Estimates, from a fitted model

Columns: ML-estimated Hill shear modulus [GPa]; ML-estimated thermal conductivity κ [W/(m K)]; ML-estimated polycrystalline bulk modulus [gigapascals]; ML-estimated linear thermal expansion coefficient [10⁻⁶/K]
Fe4Tc is 92, 18, 180, 9.9
SrFe2As1.73P0.27 is 39.3, 2.7, 69, 15.1
V0.02Ta0.98C0.98 is 221, 46, 350, 7.0
MnAlRu2 is 116, 18, 220, 9.5
SrLa2Al2O7 [I4/mmm, tetragonal] is 98, 3.9, 160, 10.0
Ti0.6Zr0.4C0.98 is 177, 35, 230, 7.8
BCrCo is 166, 14, 270, 8.5
MgGe2ZnP4 is 40.9, 16, 76, 5.3
Eu3SbO3 [C2/m, monoclinic] is 31.2, 1.3, 59, 15.6
Nb0.04Ta3.96C2.68 is 167, 36, 300, 6.2
C0.9Se0.1 [P63/mmc, hexagonal] is 41.5, 39, 49, 11.8
MnCu3O5 is 50, 4.1, 130, 9.2
Al0.8Co6.32W0.8272Ti0.0528 is 98, 20, 210, 11.1
vanadium digermanide is 107, 10, 130, 13.1
AlCo2C is 92, 26, 210, 9.9
Ba4CuNi3Sn9 is 28.7, 15, 54, 16.2